Estimates for ideal, clean interfaces

According to ML-estimated r2SCAN+rVV10, SiC(100) (F4̄3m) with a SrGa₄(112) overlayer (remark: this method failed a lab check: work of separation) has a work of separation of 2.98 J/m².
According to ML-estimated r2SCAN+rVV10, Pd(111) deposited on NiGe(111) (remark: this method has passed no lab check, and failed one on pairs that react) has a work of separation of 3.8 J/m².
At the ML-estimated r2SCAN+rVV10 level, Dy(101̄0) with a Ta₂B(101) overlayer shows a work of separation of 3.4 J/m².
According to ML-estimated r2SCAN+rVV10, Ba₅Nb₄O₁₅(0001) with a Pd₃Sn(111) overlayer (remark: this method failed a lab check: work of separation) has a work of separation of 0.82 J/m².
At the ML-estimated r2SCAN+rVV10 level, YSe(100) with a Re(101̄0) overlayer shows a work of separation of 2.16 J/m².
According to ML-estimated r2SCAN+rVV10, Au(100) with a Sc₃InN(110) overlayer has a work of separation of 3.05 J/m².
According to ML-estimated r2SCAN+rVV10, P42/nmc HfO2(100) on Pnnm FeP2(010) has a work of separation of 1.57 J/m².
According to ML-estimated r2SCAN+rVV10, monoclinic Ga₂O₃(100) with a GdTaO₄(010) overlayer has a work of separation of 0.59 J/m².